These calculated values have been blurred a little, so none is exact

LiTaO3 in R3c, mobile interstitial Pt with charge +2, rhombohedral; approximate r2SCAN; kinetic barrier to long-range diffusion (in all three dimensions) 1.68 eV
GaP in F-43m, interstitial Co diffusion, zinc-blende, charge 0, unpaired electrons: 1; approximate r2SCAN (remark: The search reached its limit of time before it had tried every likely hop, so a lower path is likelier than usual); migration energy (in all three dimensions) 0.3 eV
ZnO, Ru in interstitial configuration in charge state +3, wurtzite, unpaired electrons: 1; approximate r2SCAN (remark: The search reached its limit of time before it had tried every likely hop, so a lower path is likelier than usual); diffusion barrier (in all three dimensions) 1.3 eV
YOF in R-3m, lanthanum migration by the vacancy mechanism, rhombohedral, on Y's site, paired with a vacancy of Y, charge -3; approximate r2SCAN; diffusion barrier (within the (0 0 1) plane) 3.5 eV